Estimates, from a fitted model

For each compound: ML-estimated lattice parameter c [Å]; ML-estimated thermal conductivity [W/(m K)]; ML-estimated bulk modulus K [GPa]; ML-estimated Debye temperature [K]; ML-estimated highest phonon frequency [cm⁻¹]
AlGaBr (space group No. 164) 14.84 5.6 24.3 210 365
BaCa2Ge2 (space group No. 139) 15.33 1.41 37.9 257 225
Na4RuO4 (space group No. 87) 5.04 3.16 51 373 663
LuTaSi (space group No. 139) 9.37 12.7 128 273 326
K4W2OBr10 (space group No. 139) 12.77 0.64 15.7 138 445